Surrogate-model predictions

Compound & Case & Method & Migration barrier [eV] \\
\hline
4H-SiC & Mg diffusing interstitially, +2 charge state & surrogate DFT-HSE06 & 2.23 \\